Throughout this document, values are a machine-learned model's estimates of what the named functional would produce, not calculations or measurements. Some random noise has been added.

The binding energy for neutral pair from neutral constituents (positive = bound) obtained with estimated HSE for the Mo–F complex (Mo(Zn)–F(Te)) in zinc telluride (ZnTe) (No. 216) is 0.62 eV.
Density functional theory with estimated r²SCAN+rVV10 puts the work of adhesion (energy per area to part the interface into relaxed surfaces, leaving the impurity where the energy is lower) for wolframite-structured ZnWO$_{4}$(010) coated with Sn(100), with Cl impurities at 9.9e14 cm⁻² at the boundary (remark: this method failed a lab check: a work of adhesion's change between two substrates) at about 0.5 J m-2.
In the estimated HSE description of interstitial Fe next to interstitial W in zinc-blende ZnSe (F-43m), the binding energy (positive if they attract) (between neutral defects) is 2.2 eV.
Q: What is the estimated HSE pair binding energy (energy released on pairing) for neutral pair from neutral constituents for the Si vacancy next to a Hf-on-Si substitution in tetragonal zirconium orthosilicate (I4<sub>1</sub>/amd)? A: about 2.31 eV.
Result for the interface between Cr(110) and FeB-structured TiB(101) containing 2.9 C atoms per square nanometre (remark: not checked against measurements), estimated r²SCAN level, interfacial work of separation (both surfaces relaxed, impurity retained by the one that binds it more strongly): 4.2 J m-2.
The table lists the estimated r²SCAN segregation energy per atom (most stable interface position minus a position inside the semiconductor) for the Re (hcp)/Si(001) heterointerface hosting interstitial C (remark: an idealized interface) as -3.40 eV.
Within the estimated HSE approximation, the binding energy E_b (neutral pair from neutral constituents, energy released on pairing) for the Ta-O pair (Ta_i–O_i) in 4H-silicon carbide takes the value 2.19 eV.
